Learned estimates of DFT results for possibly hypothetical materials (not first-principles results).

ML-r2SCAN with HSE06's shift run on (Nb₂O₅)₀.₃₃₁(TiO₂)₀.₅₉₂(La₂O₃)₀.₀₇₇ glass (remark: a learned potential made the glass; this method failed a lab check) finished: predicted Tauc band gap = 4.1 eV
ML-r2SCAN with HSE06's shift run on Si₀.₇₁Ti₀.₂₄B₀.₀₅O₁.₃₂N₀.₄₄ glass (remark: a learned potential made the glass; this method failed a lab check) finished: predicted Tauc band gap = 3.8 eV